Formula; Theory; Remark; Threshold shift [V]
amorphous SiO₂/HfO₂ interface modified by an oxide layer of 75 at.% Ga and 25 at.% Ba on a cation basis; ML-r2SCAN meta-GGA; "a learned potential made the glass; this method failed a lab check; the HfO2 is largely crystalline"; -0.409
amorphous SiO₂/HfO₂ interface modified by an oxide layer of 75 at.% Ge and 25 at.% Mo on a cation basis; ML-r2SCAN meta-GGA; "a learned potential made the glass; this method failed a lab check; the HfO2 is largely crystalline"; -0.145
amorphous SiO₂/HfO₂ interface modified by an oxide layer of 50 at.% Ho and 50 at.% Sc on a cation basis; ML-r2SCAN meta-GGA; "a learned potential made the glass; this method failed a lab check; the HfO2 is largely crystalline"; -0.247
amorphous SiO₂/HfO₂ interface modified by an oxide layer of 50 at.% Eu and 50 at.% Sr on a cation basis; ML-r2SCAN meta-GGA; "a learned potential made the glass; this method failed a lab check; the HfO2 is largely crystalline"; -0.844
amorphous SiO₂/HfO₂ interface modified by an oxide layer of 75 at.% Al and 25 at.% Sc on a cation basis; ML-r2SCAN meta-GGA; "a learned potential made the glass; this method failed a lab check; the HfO2 is largely crystalline"; 0.070
amorphous SiO₂/HfO₂ interface modified by an oxide layer of 75 at.% Sm and 25 at.% Lu on a cation basis; ML-r2SCAN meta-GGA; "a learned potential made the glass; this method failed a lab check; the HfO2 is largely crystalline"; -0.431
amorphous SiO₂/HfO₂ interface modified by an oxide layer of 50 at.% Sr and 50 at.% U on a cation basis; ML-r2SCAN meta-GGA; "a learned potential made the glass; this method failed a lab check; the HfO2 is largely crystalline"; -0.481
amorphous SiO2/HfO2 with an oxide layer of 50% Ce and 50% P; ML-r2SCAN meta-GGA; "a learned potential made the glass; this method failed a lab check; the HfO2 is largely crystalline"; -0.584
amorphous SiO₂/HfO₂ interface modified by an oxide layer of 50 at.% Ga and 50 at.% La on a cation basis; ML-r2SCAN meta-GGA; "a learned potential made the glass; this method failed a lab check; the HfO2 is largely crystalline"; -0.357
amorphous SiO₂/HfO₂ interface modified by an oxide layer of 75 at.% Lu and 25 at.% Ba on a cation basis; ML-r2SCAN meta-GGA; "a learned potential made the glass; this method failed a lab check; the HfO2 is largely crystalline"; -0.580
amorphous SiO₂/HfO₂ interface modified by an oxide layer of 50 at.% Ge and 50 at.% Pb on a cation basis; ML-r2SCAN meta-GGA; "a learned potential made the glass; this method failed a lab check; the HfO2 is largely crystalline"; -0.610
amorphous SiO₂/HfO₂ interface modified by an oxide layer of 75 at.% V and 25 at.% Th on a cation basis; ML-r2SCAN meta-GGA; "a learned potential made the glass; this method failed a lab check; the HfO2 is largely crystalline"; -0.238